Compound	Space group	Case	Functional	Surface energy [J/m2]
AlO6TeTl	P-31c, trigonal	(11-24) facet	ML-r2SCAN+rVV10	1.43